Estimated by a model fitted to DFT

Calculations on interstitial Pd in charge state +2 in HfO2 (monoclinic) with ML-estimated HSE06 yield a migration barrier of 3.71 eV.
With ML-predicted r2SCAN, we obtain for Zn substituting Nb and migrating via a Nb vacancy in Nb (bcc) a migration enthalpy of 0.97 eV.
With ML-HSE06, we obtain for the F_i defect immediately neighbouring an extra Mn atom between lattice sites in m-ZrO2 a binding energy (positive if they attract) (between neutral defects) of 2.72 eV.
With estimated HSE06, we obtain for Ba on Ga's site next to Cl on N's site in wurtzite GaN a binding energy associated with Ba_Ga(-1) + Cl_N(+2) → Ba_Ga–Cl_N(+1) of 1.36 eV.
With ML-estimated r2SCAN, we obtain for the Ti_Ge-V_Ge pair with charge -2 in Ge [Fd-3m] (diamond-cubic) a kinetic barrier to long-range diffusion of 1.43 eV.
Calculations on Si on interstitial sites in the 0 charge state in WSe2 (bulk 2H) with ML-r2SCAN yield a migration barrier of 0.95 eV.
Calculations on the 1NN complex of substitutional Sc on the Si site with Sn occupying one Si site in 4H-SiC [P63mc] with ML-predicted HSE06 yield a charge-neutral pair binding energy of -0.05 eV.
Calculations on the V_Ga-V_Ga pair in β-Ga2O3 with ML-predicted HSE06 (remark: shallow levels aren't counted) yield an energy of the -5/-6 transition above the valence band top of 2.97 eV.
With ML-predicted HSE06, we obtain for Pt on C's site next to Te on C's site in diamond a binding energy (positive if they attract) (Fermi level at the valence band's top) of -0.18 eV.
Calculations on a complex of Al substituting for Hf and interstitial K in HfZrO4 [Pc] (an ordered alloy) with ML-predicted HSE06 (remark: shallow levels aren't counted) yield a location of ε(0/-2) above the valence band edge of 5.58 eV.
With ML-HSE06, we obtain for a complex of As at a Mg site and a F_O substitution in MgO [Fm-3m] a binding energy (positive if they attract) (As_Mg(+3) + F_O(+1) → As_Mg–F_O(+4)) of -1.24 eV.
Calculations on the first-neighbour pair formed by Y on the Ca sublattice and an interstitial Ni atom in CaF2 [Fm-3m] with surrogate HSE06 yield a defect-pair binding energy for Y_Ca(+1) + Ni_i(-1) → Y_Ca–Ni_i(0) of 0.97 eV.
Calculations on a complex of Ca substituting for Al and Li replacing an Al atom in α-Al2O3 with ML-HSE06 yield a binding energy of the pair in charge state -3 of -0.82 eV.
Calculations on the F_O-P_Sc pair in bixbyite Sc2O3 with ML-predicted HSE06 (remark: shallow levels aren't counted) yield a +1/-1 ionization level above the VBM of 4.57 eV.
With ML-HSE06, we obtain for the La_Hf-Ni_Si complex in zircon-type HfSiO4 a complex binding energy for total charge -4 of -0.69 eV.
With surrogate HSE06, we obtain for Nb substituting for Y beside substitutional C on the O sublattice in cubic Y2O3 [Ia-3] a stabilization energy of the pair in C_O(0) + Nb_Y(+2) → C_O–Nb_Y(+2) of 1.51 eV.
With ML-predicted hybrid DFT (HSE06), we obtain for a substitutional vanadium atom neighboring a cobalt interstitial in diamond cubic elemental silicon [Fd-3m] an Eb for vanadium_Si⁺ + Co_i⁺ -> (vanadium_Si-Co_i)²⁺ (> 0 is attractive) of -0.06 eV.
Calculations on W migration by the interstitial mechanism in InGaZnO4 [P2/m] (ordered crystalline, charge +2) with surrogate HSE06 yield a diffusion barrier of 1.32 eV.
With surrogate HSE06, we obtain for the nearest-neighbour pair of Ba occupying one Al site and a vacancy left by a missing N atom in wurtzite AlN [P63mc] (remark: shallow levels aren't counted) a location of ε(-1/-2) above the valence band edge of 5.27 eV.
Calculations on Cl on S's site next to F on S's site in zinc-blende ZnS with ML-estimated HSE06 yield a binding energy in the neutral charge state of 1.66 eV.
Calculations on a V_Ge vacancy beside a Nb_Ge substitution in quartz-type GeO2 with estimated HSE06 (remark: shallow levels aren't counted) yield a ε(+2/+1) above the valence band maximum of 0.45 eV.
With ML-estimated HSE06, we obtain for Cd_i in the +2 charge state in cuprite Cu2O a migration barrier of 0.31 eV.
With ML-HSE06, we obtain for Y at a site normally held by In and the O-on-In substitution side by side in bixbyite In2O3 [Ia-3] a binding energy (positive if they attract) (between neutral defects) of 0.66 eV.
With estimated HSE06, we obtain for a complex of Sn at a site normally held by La and Be occupying one La site at nearest-neighbour separation in hexagonal La2O3 an equilibrium binding energy at mid-gap of 0.51 eV.